# Predictions of a model fitted to DFT for real and hypothetical materials (not calculations)

We ran ML-r²SCAN+rVV10 on the (210) surface of Ba10Sr5Ta12O45 (space group Pna21) and found that its IP is 5.3 eV.